- AsIn₃Li₂Si₂ (#44): ML-r²SCANh static permittivity 19.4
- Ba2Sn3O8 (C2/m): ML-r²SCAN static permittivity 10.0
- O₄RaTe (#122): ML-r²SCAN static permittivity 7.7
- LiClO₄·H₂O (#15): ML-r²SCAN static permittivity 5.88
- AlNOSr (#14): ML-r²SCAN static permittivity 13.9
- Tb2Y14ScAl7N24 (P-3): ML-r²SCAN static permittivity 27.9
- CdCu₂O₄ (#88): ML-r²SCAN static permittivity 13.5
- BF₅Hg (#85): ML-r²SCAN and HSE06 static permittivity 7.5
- C₃Hf₄N₁₂Ti₂ (#164): ML-r²SCAN static permittivity 32.6
- Zr2Zn3B3F23 (P-4m2): ML-r²SCAN and HSE06 static permittivity 5.89
- AsBe₃GaTe₃ (#31): ML-HSEsol static permittivity 9.2
- Lu₃O₁₄Sc₃V₂ (#117): ML-r²SCAN static permittivity 34.0
- cubic O₇P₂Th: ML-r²SCAN static permittivity 7.2
- AgNaO₂ (#12): ML-r²SCAN+U static permittivity 8.4
- Ba10Mg2Al2ReNb2W3O30 (Immm): ML-r²SCAN+U static permittivity 26.9
- Ba₂NNaO₄W (#99): ML-HSE06 static permittivity 16.9
- O₁₂SiW₆ (#161): ML-B3LYP static permittivity 11.5
- BeP₅Rb₅SnZn (#99): ML-r²SCAN static permittivity 9.5
- CuAlCOBr4 (P-1): ML-r²SCAN and r²SCAN+rVV10 static permittivity 4.43
- Mo₂Se₆W (#156): ML-r²SCAN and r²SCAN+rVV10 static permittivity 12.2
- F₁₀O₂Rb₆Sn₂Zr (#139): ML-PBEsol+U static permittivity 15.6
- C₁₈H₁₈Cl₂N₂O₂ (#2): ML-r²SCAN static permittivity 4.09
- B₂CO (#6): ML-r²SCAN static permittivity 7.0
- CaF₂ (#136): ML-r²SCAN static permittivity 6.09